Every entry in this file is a machine-learned estimate of what the listed functional would return, not a calculated or measured result. Some random noise has been added.

If estimated HSE06 is used for a defect pair in single-layer molybdenum ditelluride with the Mo vacancy next to the platinum adatom, the resulting defect-pair binding energy (all species neutral, positive for attraction) is 3.86 eV.
System: Na on Ge's site next to interstitial N in zinc-blende SiGe (F-43m, an ordered alloy); functional: estimated HSE06; binding energy (positive if they attract) (between neutral defects): 2.6 eV.
This section concerns the Bi–Be complex (Bi_O–Be_Si) in HfSiO4 (I41/amd, tetragonal), whose pair binding energy (positive = bound) for neutral defects in estimated HSE06 is about 6.2 eV.
Method: estimated r²SCAN; property: dopant segregation energy; structure: the Fe_i defect at the HfGe/silicon(110) interface (remark: an idealized interface); value: about -3.0 eV.
For the Sc_i–Ga_Si center in β-Si3N4 (No. 176), the binding energy of the complex for neutral pair from neutral constituents (positive = bound) expected from estimated HSE06 is 5.2 eV.
